Predictions of a model fitted to DFT for real and hypothetical materials (not simulated directly).

With ML-r²SCAN+rVV10 with HSE06 band edges, we obtain for monoclinic In6S7(101) with an orthorhombic SrNbO3(101) overlayer (remark: this method failed a lab check) a Schottky barrier height for electrons of -0.09 eV.
Calculations on trigonal BaSb2O6(10-12) with a fcc Ni(100) overlayer with ML-r²SCAN+rVV10 with HSE06 band edges (remark: this method failed a lab check) yield a Schottky barrier height for electrons of 0.83 eV.
With ML-r²SCAN+rVV10 with HSE06 band edges, we obtain for cubic Li3Sb(100) with a rhombohedral Bi(0001) overlayer (remark: this method failed a lab check) a Schottky barrier height for electrons of 1.15 eV.
Calculations on tetragonal BaAu2O4(110) with a cubic YPt3(111) overlayer with ML-r²SCAN+rVV10 with HSE06 band edges (remark: this method failed a lab check) yield a Schottky barrier height for electrons of 1.13 eV.
With ML-r²SCAN+rVV10 with HSE06 band edges, we obtain for hexagonal CdS(10-10) with a cubic SrPd2(111) overlayer (remark: this method failed a lab check) a Schottky barrier height for electrons of 0.06 eV.
Calculations on tetragonal AgLaOS(001) with a cubic HoTe(100) overlayer with ML-r²SCAN+rVV10 with HSE06 band edges (remark: this method failed a lab check; 4f levels left out) yield a Schottky barrier height for electrons of 0.67 eV.
With ML-r²SCAN+rVV10 with HSE06 band edges, we obtain for Fd-3m LiGa(111) on F-43m AlAs(110) (remark: this method failed a lab check) a Schottky barrier height for electrons of 0.80 eV.
With ML-r²SCAN+rVV10 with HSE06 band edges, we obtain for cubic BaF2(110) with a monoclinic Ti8Se3(001) overlayer (remark: this method failed a lab check) a Schottky barrier height for electrons of 1.73 eV.